ML estimates for known or invented materials (not first-principles results):

formula	space group	system	functional	remark	result
amorphous Si–Sr–O–N (26.5 at.% Si, 13 at.% Sr, 49.6 at.% O and 10.9 at.% N)	-	-	ML-r2SCAN+rVV10	a learned potential made the glass	formation energy -2.76 eV/atom
SnLa2SrO6	R3	-	ML-r2SCANh	-	electronic part of the relative permittivity (ε_el) 3.84
Mg4Y3Au	I4/mmm	(001) surface	ML-BEEF-vdW, on RPBE's structures	-	adsorption energy ΔE_Cl calculated with the BEEF-vdW functional -2.79 eV
RuNi3La2	R-3m	(01-12) slab	ML-r²SCAN	-	work function Φ 2.91 eV
NiSb2 on O-terminated diamond(001)	-	-	ML-r2SCAN with HSE06 band edges	this method failed a lab check	barrier height Φ_Bn 3.00 eV
Ru2WC	Imm2	-	ML-HSE06	-	estimated bandgap 0.00 eV
MnLi3C	P4/nmm	single Mn ↔ Li site swap, charge: 0	ML-r²SCAN	-	swap energy ΔE_swap for two nearby atoms 1.25 eV
SnBeK2Se4	I-4	(110) slab, from the bulk band edges	ML-HSE06	-	ionization potential (IP) 5.16 eV